Compound & Method & Electron barrier height [eV] \\
\hline
Rh(001)/Zr-ended CaZrO$_3$(010) & ML-r2SCAN+rVV10 with HSE06 band edges & 2.73 \\